Estimated by a model fitted to DFT

## Ge [Fd-3m], interstitial copper diffusion, diamond-cubic, charge 0
ML-predicted r2SCAN results
migration barrier: 0.13 eV

## 2H-WSe2, Sc_W-V_Se complex
surrogate HSE06 results
remark: shallow levels aren't counted
position of the +1/0 level above the VBM: 0.29 eV

## bixbyite In2O3 [Ia-3], Ga on In's site next to interstitial N
ML-estimated HSE06 results
neutral binding energy: 0.42 eV

## bixbyite Sc2O3, vacancy of Sc next to a vacancy of Sc
ML-predicted HSE06 results
remark: shallow levels aren't counted
distance of the -2/-3 level below the conduction band: 3.5 eV

## monoclinic HfO2 [P21/c], nearest-neighbour configuration of W on the Hf sublattice and a single C atom replacing O
ML-estimated HSE06 results
remark: shallow levels aren't counted
energy of the -1/-2 transition above the valence band top: 4.77 eV

## α-quartz SiO2, Re replacing a Si atom next to Zn in place of one Si atom
ML-HSE06 results
binding energy (positive if they attract) (between neutral defects): 5.34 eV

## ZrO2, Cd_Zr + V_Zr complex, q = -6, monoclinic
estimated r2SCAN results
migration enthalpy: 2.23 eV

## Hf0.5Zr0.5O2 in hafnia's polar orthorhombic form, with Hf and Zr in alternate (001) planes, nearest-neighbor pair of the Zr vacancy and a Mg atom occupying a Hf site
ML-HSE06 results
remark: shallow levels aren't counted
thermodynamic charge transition level (0/-1) from the valence band: 1.36 eV